Values estimated by a neural network (not simulated directly).

We ran ML-HSE on the (010) surface of RuAs2 (Pnnm) (from the bulk band edges) and found that its IP is 5.9 eV.